# Approximate values from a learned model for real and hypothetical materials

orthorhombic Bi2Ni3(100) surface in Cmcm; ML-r2SCAN; γ_surf 0.53 J/m²
monoclinic Ba5Al3Ga2B5O20(010) surface in Cm; ML-r2SCAN; γ_surf 1.12 J/m²